In place of calculations or measurements, all entries below give a machine-learned model's estimate of what the named method would yield. Some random noise has been added.

The estimated r2SCAN result for the dopant segregation energy (best interface site relative to the semiconductor interior, negative if the interface is preferred) of Y3Ge5 on Si(111) with the S-on-Si substitution at the interface (remark: an idealized interface) is -1.2 eV.
The neutral complex binding energy that estimated HSE06 assigns to a pair of adjacent defects in monolayer MoS2 comprising the Sc adatom and a single vanadium adatom is 1.28 eV.
For a single B atom replacing Si sitting between the Rh2Sb (relaxed from COD 7222905) film and the Si(001) surface (remark: an idealized interface), estimated r2SCAN gives the dopant segregation energy as -0.85 eV.
For an interface holding Mg at an areal density of 3.5 nm^-2 between In(101) and NaF(001) (rock salt structure) (remark: not checked against measurements), the estimated r2SCAN interfacial work of separation (both surfaces relaxed, impurity retained by the one that binds it more strongly) is 0.31 J/m2.
